Compound, Symmetry, Method, Hole effective mass m_h* [m0]
NpK2Te3, "C2/m, No. 12", ML-r2SCAN+rVV10, 4.5
La3Rb9Si12O32F2, "P1, No. 1", ML-DFT-r2SCAN, 22.6
Ba3SmPuMgO9, P21, ML-r2SCAN+U, 4.5
CaMg14MnO16, P4/mmm, ML-r2SCAN+U, 7.7
N8H8Br4, "P-6c2, No. 188", ML-r2SCAN+rVV10, 3.5
Li3GdB2O6, "R-3c, No. 167", ML-DFT-r2SCAN, 2.25
C17H8Te2F4O2, "P-1, No. 2", ML-r2SCAN+rVV10, 4.1
OsGaBa2O6, "Fm-3m, No. 225", ML-DFT-r2SCAN, 2.36